# Values estimated by a neural network (not simulated directly)

(001)-oriented triclinic BiLaAs2O8 surface [P-1, #2] by ML-DFT-r2SCAN => ionization potential 7.2 eV
aluminum-tungsten-titanium amorphous alloy (70 at.% Al, 20 at.% W and 10 at.% Ti) by ML-DFT-r2SCAN (remark: a learned potential made the glass) => energy of formation ΔEf 0.0 eV atom⁻¹
Bi(0001) on top of MgSiN2(100) by ML-r2SCAN+rVV10 with HSE06 band edges => n-type Schottky barrier 3.3 eV
trigonal Ba2SrAs2 [P-3m1, #164] by ML-r2SCAN+rVV10 (remark: without LO-TO splitting) => highest phonon wavenumber at q = 0 (without LO–TO splitting) 144 1/cm
CaTa2Cu2O8 [P31m] by ML-DFT-r2SCAN (remark: without LO-TO splitting) => highest phonon wavenumber at q = 0 (without LO–TO splitting) 845 1/cm
Ge/Al0.8125Ga0.1875As on Ge(001) by ML-HSE06+SOC (remark: this method failed a lab check) => conduction band offset Ec(Al0.8125Ga0.1875As) − Ec(Ge) 0.1 eV
ZrS3 monolayer on a Pb(111) electrode by ML-r2SCAN+rVV10 => unrelaxed work of separation W_sep 0.4 J m⁻²
tetragonal Sr2Ir3CuGa4 [P-4m2, #115] by ML-DFT-r2SCAN => bulk modulus B 111 GPa
CuPd(110) on top of Mo2C(110) by ML-r2SCAN+rVV10 (remark: this method failed a lab check) => W_sep 3.7 J m⁻²
Ba2CuSi3Te3Se3 [C2/m] by ML-DFT-r2SCAN (remark: without LO-TO splitting) => highest phonon wavenumber at q = 0 (without LO–TO splitting) 473 1/cm
Mn3Pt7 [C2/m], neutral Mn vacancy, Mn-rich by ML-DFT-r2SCAN => defect formation energy 2.6 eV
monoclinic AgHgInSe3 [Cm, #8], point defect Va(Ag)^{×}, μ_Ag at the Ag-rich limit by ML-r2SCAN+rVV10 => defect formation energy 0.5 eV
a-In0.5Zn0.26Si0.2Sn0.04Ox by ML-r2SCAN+rVV10 (remark: a learned potential made the glass) => density 5.7 g/cm^3
tetragonal KCaGd2ScHfO8 [P-421m, #113] by ML-DFT-r2SCAN => κL (avg., isotopically pure, 300 K, r2SCAN-BTE) 4 W/m-K
4H-SiC with an a-Hf0.8Dy0.2O1.9 overlayer by ML-r2SCAN with hybrid band edges (remark: a learned potential made the glass; this method failed a lab check; 4f levels left out) => conduction band discontinuity (Hf0.8Dy0.2O1.9 relative to 4H-SiC) 0.7 eV
amorphous B40As25Se35 by ML-r2SCAN with HSE06's shift (remark: a learned potential made the glass; this method failed a lab check) => estimated Tauc gap energy ET 1.9 eV
monoclinic RhAsP [P21/c, #14], point defect Va(As) by ML-DFT-HSE06 (remark: further charges may be stable) => ε(0/-) − Ev 0.4 eV
amorphous C68Ba23La9 oxynitride with 44% N by ML-r2SCAN+rVV10 (remark: a learned potential made the glass) => density 4.4 g/cm^3
crystalline TaWC2 in contact with a-ZrO2, with 4.5 O/nm² at the interface by ML-DFT-r2SCAN (remark: a learned potential made the glass) => unrelaxed work of separation 3.2 J m⁻²
(110)-oriented cubic In3Si surface [Pm-3m, #221] by ML-DFT (LDA) => work function φ 4.2 eV
a-SiO2/a-HfO2 interface with Ga–Sn oxide interlayer (cation ratio 50:50) by ML-DFT-r2SCAN (remark: a learned potential made the glass; this method failed a lab check; the HfO2 is largely crystalline) => shift in threshold voltage 0.04 V
a-Nb-Ba-P-Sc-O-N (cation ratio Nb:Ba:P:Sc = 61:17:15:7, N/(N+O) = 0.22) by ML-r2SCAN with HSE06's shift (remark: a learned potential made the glass; this method failed a lab check) => estimated Tauc gap energy ET 3.6 eV
cubic BN(110) on a tetragonal ZrO2(100) substrate, fit 4 by ML-r2SCAN+rVV10 with HSE06 band edges => valence band offset Ev(BN) − Ev(ZrO2) 1.7 eV
(101)-oriented monoclinic Eu4AlGaGe2N2 surface [P21/m, #11] by an ML model of the study of adsorption in HSE06 (starting from r2SCAN's structures) => ΔE_ads(CO) at the HSE06 level -1.1 eV